Estimates, from a fitted model

# ML-estimated lattice constant [Å]; ML-estimated mean atomic volume [Å³/atom]; ML-estimated compression modulus [gigapascals]
ScFe5.9Co0.1Ge6 [P6/mmm, hexagonal]: 5.13 13.64 152
Y0.92Tm0.08Ni0.72Bi2.14 [P4/nmm, tetragonal]: 5.24 25.0 73
Cd0.8Zn0.2P2 [P4_32_12, tetragonal]: 5.54 22.5 55
YCu2P2 [I4/mmm, tetragonal]: 3.90 15.98 103
NdPt3Al7 [R-3c, rhombohedral]: 8.4 16.82 133
FeH2N2O5 [P6_5, hexagonal]: 7.0 11.02 23.7
Cu2Pt [I4_1/amd, tetragonal]: 3.15 12.93 188
K2LiGaCl6 [Fm-3m, cubic]: 9.5 23.9 24.4
Hf0.2Ti0.8Ni0.98Sn [F-43m, cubic]: 6.08 17.61 126
Lu0.3Sm0.7VO4 [I4_1/amd, tetragonal]: 7.3 13.72 128
Ti2In0.7Ga0.3Sn [P6_3/mmc, hexagonal]: 6.08 18.89 105
TmHoNi [P-62m]: 8.0 22.8 65
TaMn1.96Fe0.04 [P6_3/mmc, hexagonal]: 5.07 13.34 186
Fe3In2Se2 [R-3m]: 5.02 18.49 55
Lu(ZnPd)2 [I4/mmm, tetragonal]: 4.46 17.23 114
In3Rh4Pb13 [Pm-3n, cubic]: 8.8 24.6 61
Ho2Pd2GeO7 [P-42_1m, tetragonal]: 8.3 12.30 160
hafnium trihydride [Pm-3m, cubic]: 3.61 7.12 134
RbDyTe2 [R-3m, rhombohedral]: 4.49 36.8 29.8
LiMnBr3 [P6_3/mmc, hexagonal]: 5.93 25.3 19.2
MoC2I2O2 [R-3, rhombohedral]: 8.0 23.0 16.2
Sr2DyF3As3 [P6_3/mmc, hexagonal]: 4.18 20.1 60
TiRh2 [I4/mmm, tetragonal]: 3.70 14.34 215
CaNiGe4O10 [P4/ncc]: 7.3 11.99 118